Machine-learning estimates for real and hypothetical materials (not simulated directly):

We ran ML-r²SCAN+rVV10 on trigonal Ag$_{2}$MoS$_{9}$VZr$_{2}$ (P$\bar{3}$) and found that its formation energy is -1.09 eV per atom. When hexagonal CCaCsFO$_{3}$ (P$\bar{6}$2m) is calculated with ML-r2SCAN, the shear modulus is 26.5 GPa. When hexagonal SrAg$_{5}$ (11$\bar{2}$1)/orthorhombic AlGaN$_{2}$ (010) [wurtzite (10-10)] is calculated with ML-r²SCAN+rVV10 with HSE06 band edges (remark: this method failed a lab check), the electron barrier is 2.25 eV. We ran ML-HSE06 on monoclinic Ba$_{2}$Se$_{5}$Te (Cm) and found that its estimated band gap is 0.97 eV. When a (10$\bar{1}$2) slab of trigonal Lu$_{2}$O$_{6}$U (P321) is calculated with ML-r2SCAN, the surface energy is 1.11 J/m². We ran ML-HSE06 on an As atom occupying a Se lattice site in cubic BeSe (beryllium selenide) (F$\bar{4}$3m) (remark: further charges may be stable) and found that its transition level above valence band (0/-1) is 1.12 eV. We ran ML-HSE06 with spin–orbit coupling on ZnTe/GaAs0.125Sb0.875 on GaSb(001) (remark: this method failed a lab check) and found that its hole barrier from the first layer into the second is -0.70 eV. We ran ML-r²SCAN+rVV10 with HSE06 band edges on a Sr atom occupying a Sn lattice site in rhombohedral SnS$_{2}$ (tin disulfide) (R$\bar{3}$m) (remark: further charges may be stable) and found that its transition level above valence band (0/-1) is 0.96 eV. We ran ML-r2SCAN on tetragonal Mn$_{3}$NbTa$_{2}$ (P4/mmm) and found that its estimated band gap is 0.00 eV. When GaN (10$\bar{1}$0) with a CuAu (101) overlayer is calculated with ML-r²SCAN+rVV10 (remark: this method failed a lab check), the work of separation is 1.73 J/m². We ran ML-r²SCAN+rVV10 with HSE06 band edges on polar orthorhombic hafnia-type ZrO$_{2}$ (210) with a Sb (0001) overlayer and found that its electron barrier is 2.46 eV. We ran ML-r²SCAN+rVV10 on a (201) slab of monoclinic InO$_{3}$Sb (C2) and found that its surface energy is 0.74 J/m². We ran ML-r²SCAN+rVV10 on hexagonal O$_{4}$OsRb (P6$_{3}$/m) and found that its estimated band gap is 0.46 eV. When triclinic C$_{14}$H$_{15}$N$_{3}$O$_{5}$S$_{2}$ (P1) is calculated with ML-r²SCAN+rVV10, the hole mass is 9.8 m_e. When Nb$_{0.89}$La$_{0.11}$O$_{2.39}$ glass is calculated with ML-r2SCAN (remark: a learned potential made the glass), the static dielectric constant is 23.9. We ran ML-r2SCAN on a neutral missing Tb atom in triclinic Nd$_{2}$O$_{9}$Tb$_{4}$ (P$\bar{1}$) (Tb-rich) and found that its formation energy is 13.07 eV. We ran ML-r²SCAN+rVV10 on diamond-type C (001) with a Fe (110) overlayer (remark: this method failed a lab check) and found that its work of separation is 4.12 J/m². When triclinic C$_{10}$H$_{17}$Cl$_{3}$CuV$_{4}$O (P$\bar{1}$) is calculated with ML-HSE06, the estimated band gap is 2.14 eV. When monolayer ZrSe2 on TiSe2 is calculated with ML-r²SCAN+rVV10 with HSE06 band edges (remark: this method failed a lab check), the electron barrier is 0.54 eV. When a (100) slab of monoclinic CdO$_{6}$Pb$_{2}$Se (C2/c) is calculated with ML-r2SCAN, the ionization potential is 5.69 eV. We ran ML-r²SCAN+rVV10 on a (0001) slab of rhombohedral GeSbTe$_{3}$ (R$\bar{3}$) (from the bulk band edges) and found that its ionization potential is 4.68 eV. When Si$_{0.79}$Sr$_{0.21}$O$_{1.79}$ glass is calculated with an ML model of a learned potential, the density is 2.72 g/cm³. We ran ML-r²SCAN+rVV10 on MoSi$_{2}$ (110) with a CuPd (110) overlayer (remark: this method failed a lab check) and found that its work of separation is 3.81 J/m². We ran ML-r2SCAN on trigonal BaHf$_{5}$KN$_{9}$Ti$_{2}$ (P3m1) and found that its bulk modulus is 188 GPa. We ran ML-r2SCAN on hexagonal AuIr$_{2}$Mg$_{3}$Y$_{3}$ (P$\bar{6}$2m) and found that its bulk modulus is 91 GPa. When a dilute Pd solute in Pt (Fm-3m) is calculated with ML-r2SCAN, the heat of solution from its element is -0.21 eV. When hafnium germanium oxynitride glass (Hf$_{0.93}$Ge$_{0.07}$O$_{0.8}$N$_{0.8}$) is calculated with ML-r²SCAN+rVV10 (remark: a learned potential made the glass), the formation energy is -2.59 eV/atom. We ran ML-r2SCAN on La3Zr3Nb3Al4W2 (R3m) and found that its bulk modulus is 98 GPa. We ran ML-r2SCAN on Ni2CuZn3 (P4/mmm) and found that its estimated band gap is 0.00 eV. We ran an ML model of a dielectric-dependent hybrid with spin–orbit coupling on BiScO$_{3}$/SrHfO$_{3}$, pseudomorphic on CaHfO$_{3}$(001) (remark: this method failed a lab check) and found that its hole barrier from the first layer into the second is 1.27 eV. When GaAs/Al$_{0.875}$Ga$_{0.125}$As$_{0.75}$Sb$_{0.25}$, pseudomorphic on GaAs(001) is calculated with ML-HSE06 with spin–orbit coupling (remark: this method failed a lab check), the electron barrier from the first layer into the second is 0.08 eV. When tetragonal BaGa$_{2}$Ge$_{2}$P$_{2}$Pd$_{2}$Sr (I4mm) is calculated with ML-HSE06 with spin-orbit coupling, the estimated band gap is 0.00 eV.